Rough figures, taken from calculations and perturbed at random

We ran approximate HSE06 on substitutional Ge on the Ga site next to F at an interstitial site in wurtzite GaN (P63mc) (remark: F_i can rearrange into a lower defect) and found that its pair binding energy for a Fermi level at mid-gap is 0.42 eV. We ran approximate HSE06 on Al at a site normally held by Hf and Y at a site normally held by Hf side by side in HfZrO4 (Pc) (an ordered alloy) (remark: the host may rearrange around Al_Hf–Y_Hf(0)) and found that its binding energy in the neutral charge state is 1.52 eV.